Estimated by a model fitted to DFT

Formula & Case & Method & Rate-limiting migration barrier [eV] \\
\hline
TiO2 & -1 state of the F interstitial, anatase & ML-r2SCAN & 0.61 \\